ML estimates for possibly hypothetical materials.

formula	symmetry	case	functional	remark	(0/−) defect level above the top of the valence band [eV]
Pb2Sn3Ti2Dy2O17	I-43m	O vacancy defect (VO)	ML-DD-RSH-CAM	further charges may be stable; 4f levels left out	3.63
Ge8SeS7	P1	Ge vacancy defect (VGe)	ML-HSE06	further charges may be stable	0.10
SnCu2BaSeS3	R3m	S vacancy defect (VS)	ML-r²SCAN+rVV10 with HSE06 band edges	further charges may be stable	1.39
In2Ag2TeSe3	C2	N atom occupying a Se lattice site (NSe)	ML-HSE06	further charges may be stable	0.07
AuRbSe3	C2/c	Au-on-Rb antisite defect (AuRb)	ML-r²SCAN+rVV10 with HSE06 band edges	further charges may be stable	1.41
Al2InN3	Cmc21	W atom occupying an In lattice site (WIn)	ML-r²SCAN with HSE06 band edges	further charges may be stable	3.68
LaAgP4O12	P21/c	interstitial O	ML-r²SCAN with HSE06 band edges	further charges may be stable	1.86
TiHf2S6	C2/m	Al atom occupying a Ti lattice site (AlTi)	ML-r²SCAN+rVV10 with HSE06 band edges	further charges may be stable	0.03
AlGaAgP5	I-4	P vacancy defect (VP)	ML-HSE06	further charges may be stable	0.93
Mn2VO4(OH)	Pnma	Pt on O's site	ML-HSE06	further charges may be stable	1.66
MgB9C	R-3m	Al atom occupying a C lattice site (AlC)	ML-HSE06	further charges may be stable	1.84
Ge5Si11	P1	Mn atom occupying a Ge lattice site (MnGe)	ML-DD-RSH-CAM	further charges may be stable	0.52
ZnMg3Te4	P-1	Zn-on-Te antisite defect (ZnTe)	ML-DD-RSH-CAM	further charges may be stable	2.64
GaCdSbSe	R3m	C atom occupying a Sb lattice site (CSb)	ML-DD-RSH-CAM	further charges may be stable	0.00
AgRbO	I4/mmm	F atom occupying an O lattice site (FO)	ML-HSE06	further charges may be stable	2.06
PbPSe	P21/c	interstitial H atom (H_i)	ML-DD-RSH-CAM	further charges may be stable	0.59
YBaKSi2O7	P21/c	Al atom occupying a Si lattice site (AlSi)	ML-DD-RSH-CAM	further charges may be stable	2.46
BS2	P21/c	N atom occupying a S lattice site (NS)	ML-HSE06	further charges may be stable	1.12
Ca6SeS5	C2/m	S-on-Se antisite defect (SSe)	ML-DD-RSH-CAM	further charges may be stable	4.00
Ca7Be4Sb6AsP	P21/m	Be on Ca's site	ML-r²SCAN+rVV10 with HSE06 band edges	further charges may be stable	0.78
Cs3CeCdF9	P-1	S on F's site	ML-HSE06	further charges may be stable	3.42
LiNaB2C2	P-3m1	F atom occupying a C lattice site (FC)	ML-HSE06	further charges may be stable	1.71
Ba2OTe	P4/nmm	N on O's site	ML-r²SCAN+rVV10 with HSE06 band edges	further charges may be stable	1.84
GaInCu2S4	I-4	Ga vacancy defect (VGa)	ML-HSE06	further charges may be stable	0.42
HfRbF5	Cmce	native F interstitial (F_i)	ML-r²SCAN with HSE06 band edges	further charges may be stable	2.61
Ruddlesden–Popper Zr2Ba3O7	-	Sr atom occupying a Zr lattice site (SrZr)	ML-r²SCAN with HSE06 band edges	further charges may be stable	1.00
CaSr3Se4	P4/mmm	Se-on-Ca antisite defect (SeCa)	ML-HSE06	further charges may be stable	1.88
Pt2NaS3	P63mc	C atom occupying a S lattice site (CS)	ML-HSE06	further charges may be stable	1.65
In2CuAgTe4RuS2	P-1	Ag vacancy defect (VAg)	ML-HSE06	further charges may be stable	0.03
TlPt2Se3	P-3m1	N on Se's site	ML-HSE06	further charges may be stable	0.63
Sc2TeSe2	Immm	N atom occupying a Te lattice site (NTe)	ML-r²SCAN+rVV10 with HSE06 band edges	further charges may be stable	0.00
HgCdTe2	P3m1	Li on Cd's site	ML-r²SCAN+rVV10 with HSE06 band edges	further charges may be stable	0.03